BiCu2O5 (space group C2/c) by ML-DFT-r2SCAN => estimated band gap 0.00 eV
Al2O3 with a crystalline Nb3Ir metal gate, with 2 interfacial O atoms per nm² by ML-DFT-r2SCAN (remark: a learned potential made the glass) => unrelaxed work of separation 2.92 J/m²
Ag2SrGeSe4 (space group I-42m), (100) surface, from the bulk band edges by ML-DFT-HSE06 => ionization potential 5.15 eV
AgMg(110) on top of rock salt-structured TiN(001) by ML-r²SCAN+rVV10 (remark: this method failed a lab check) => work of separation 1.31 J/m²